Estimated by a model fitted to DFT

[ML-HSE06] rhombohedral perovskite lanthanum aluminum oxide, Sr(La)-Zn(La): pair binding energy for Sr(La)^- + Zn(La)^3- -> (Sr(La)-Zn(La))^4- (positive if bound) = -0.29 eV
[surrogate HSE06] C [Fd-3m], Si on C's site next to Ti on C's site (remark: shallow levels aren't counted): trap level Et − Ev (-/0) = 4.36 eV